Estimated by a model fitted to DFT

With ML-estimated HSE06 hybrid DFT, we obtain for the (P_Zn + As_O) complex in wurtzite ZnO (P6_3mc, #186) (remark: shallow levels aren't counted) a (+2/0) charge transition level above the VBM of 2.21 eV. With surrogate HSE06 hybrid DFT, we obtain for a defect pair of a vanadium substitutional on C and an As substitutional on Si in 4H-SiC (remark: shallow levels aren't counted) a (+2/+1) charge transition level above the VBM of 1.25 eV. Calculations on the (In_La + F_O) complex in rhombohedral LaAlO3 (R-3c, #167) with estimated HSE06 hybrid DFT (remark: shallow levels aren't counted) yield a (+1/−1) charge transition level above the VBM of 5.25 eV. Calculations on Ag on Ca's site next to interstitial Li in CaF2 (Fm-3m) with surrogate HSE06 hybrid DFT (remark: shallow levels aren't counted) yield a (+1/0) charge transition level above the VBM of 1.7 eV. With ML-predicted HSE06 hybrid DFT, we obtain for the (Mn_i + Re_Ga) complex in 3C-GaP (remark: shallow levels aren't counted) a (+1/0) charge transition level above the VBM of 1.22 eV. With surrogate HSE06 hybrid DFT, we obtain for Cd on Hf's site next to Zr on Hf's site in monoclinic HfO2 (P21/c) (remark: shallow levels aren't counted) a (−1/−2) charge transition level above the VBM of 1.14 eV. With surrogate HSE06 hybrid DFT, we obtain for Ag on Si's site next to interstitial Na in diamond cubic Si (Fd-3m) (remark: shallow levels aren't counted) a (−1/−2) charge transition level above the VBM of 1.14 eV. With ML-HSE06 hybrid DFT, we obtain for the (Li_Si + Ge_Si) complex in quartz (SiO2) (P3_221, #154) (remark: shallow levels aren't counted) a (−1/−2) charge transition level above the VBM of 3.71 eV. Calculations on the (Ti_Mo + Ga_Mo) complex in molybdenite (MoS2) (P6_3/mmc, #194) with estimated HSE06 hybrid DFT (remark: shallow levels aren't counted) yield a (−2/−3) charge transition level above the VBM of 0.92 eV. Calculations on the (Fe_i + V_Ge) complex in diamond-cubic Ge (Fd-3m, #227) with ML-predicted HSE06 hybrid DFT (remark: shallow levels aren't counted) yield an acceptor ionization energy (0/−1) of 0.19 eV. With estimated HSE06 hybrid DFT, we obtain for a vacancy of As next to interstitial K in zinc-blende GaAs (F-43m) (remark: shallow levels aren't counted) a (0/−2) charge transition level above the VBM of 1.27 eV. Calculations on the (V_Mg + S_O) complex in periclase (MgO) with surrogate HSE06 hybrid DFT (remark: shallow levels aren't counted) yield a (+2/+1) charge transition level above the VBM of 1.42 eV. With estimated HSE06 hybrid DFT, we obtain for the (Sc_Si + P_O) complex in sinoite (Si2N2O) (remark: shallow levels aren't counted) a (+3/+1) charge transition level above the VBM of 1.1 eV. Calculations on the (Mn_i + Cu_i) complex in beta-Ga2O3 with ML-HSE06 hybrid DFT (remark: shallow levels aren't counted) yield a (+5/+4) charge transition level above the VBM of 0.91 eV. With surrogate HSE06 hybrid DFT, we obtain for the (Mg_Ga + Al_In) complex in InGaZnO4 (P2/m, #10) (ordered mixed crystal) (remark: shallow levels aren't counted) a (+1/0) charge transition level above the VBM of 0.14 eV. With estimated HSE06 hybrid DFT, we obtain for Ba on Hf's site next to C on O's site in HfZrO4 (Pc) (an ordered alloy) (remark: shallow levels aren't counted) a (0/−2) charge transition level above the VBM of 3.47 eV. With ML-HSE06 hybrid DFT, we obtain for As on O's site next to a vacancy of O in monoclinic ZrO2 (P21/c) (remark: shallow levels aren't counted) a (+3/+1) charge transition level above the VBM of 2.09 eV. With ML-estimated HSE06 hybrid DFT, we obtain for the (Zn_Sn + Ca_Sn) complex in cassiterite (SnO2) (remark: shallow levels aren't counted) a (−2/−3) charge transition level above the VBM of 2.07 eV. Calculations on the (Mn_Si + C_O) complex in HfSiO4 (I4_1/amd, #141) with ML-HSE06 hybrid DFT (remark: shallow levels aren't counted) yield a (+5/+3) charge transition level above the VBM of 1.62 eV. Calculations on the (Mg_Al + Cd_Al) complex in w-AlN with ML-estimated HSE06 hybrid DFT (remark: shallow levels aren't counted) yield a (+1/0) charge transition level above the VBM of 0.15 eV. With ML-HSE06 hybrid DFT, we obtain for La on Si's site next to Na on Si's site in β-Si3N4 (P63/m) (remark: shallow levels aren't counted) a (+2/+1) charge transition level above the VBM of 0.01 eV. Calculations on the (Mn_i + Re_Cu) complex in cuprite (Cu2O) with estimated HSE06 hybrid DFT (remark: shallow levels aren't counted) yield a (+3/+2) charge transition level above the VBM of 0.28 eV. With ML-estimated HSE06 hybrid DFT, we obtain for the (Mn_B + Ge_B) complex in c-BN (remark: shallow levels aren't counted) a (+2/+1) charge transition level above the VBM of 1.15 eV. With ML-HSE06 hybrid DFT, we obtain for F on O's site next to Zr on La's site in hexagonal La2O3 (P-3m1) (remark: shallow levels aren't counted) a (0/−2) charge transition level above the VBM of 5.03 eV. With ML-predicted HSE06 hybrid DFT, we obtain for Si on Ge's site next to interstitial Cu in rutile GeO2 (P42/mnm) (remark: shallow levels aren't counted) a (+2/+1) charge transition level above the VBM of 1.85 eV. Calculations on the (Cl_i + N_O) complex in anatase TiO2 (I4_1/amd, #141) with ML-predicted HSE06 hybrid DFT (remark: shallow levels aren't counted) yield a (−1/−2) charge transition level above the VBM of 3.41 eV. With ML-estimated HSE06 hybrid DFT, we obtain for C on In's site next to interstitial vanadium (V, which isn't a vacancy) in bixbyite In2O3 (Ia-3) (remark: shallow levels aren't counted) a (+4/+3) charge transition level above the VBM of 1.68 eV. With ML-estimated HSE06 hybrid DFT, we obtain for Ag on Al's site next to Mo on Al's site in θ-Al2O3 (C2/m) (remark: shallow levels aren't counted) an acceptor ionization energy (0/−1) of 2.8 eV. With ML-estimated HSE06 hybrid DFT, we obtain for the (Ni_i + N_O) complex in wurtzite BeO (P6_3mc, #186) (remark: shallow levels aren't counted) a (+2/+1) charge transition level above the VBM of 0.53 eV. With surrogate HSE06 hybrid DFT, we obtain for the (Mn_i + H_i) complex in hexagonal GaN (remark: shallow levels aren't counted) a (+4/+3) charge transition level above the VBM of 0.15 eV. With surrogate HSE06 hybrid DFT, we obtain for the (S_O + La_Y) complex in cubic Y2O3 (Ia-3, #206) (remark: shallow levels aren't counted) a (+2/0) charge transition level above the VBM of 1.76 eV. Calculations on the (H_i + Cu_i) complex in ZnTe (F-43m, #216) with surrogate HSE06 hybrid DFT (remark: shallow levels aren't counted) yield a (+2/0) charge transition level above the VBM of 0.67 eV.